Rough figures, taken from calculations and perturbed at random

compound, symmetry, case, method, pair binding energy for neutral pair from neutral constituents (positive = bound) [eV]
monoclinic HfO2, P21/c, (Mg_Hf + N_O) complex, approximate DFT-HSE06, 2.96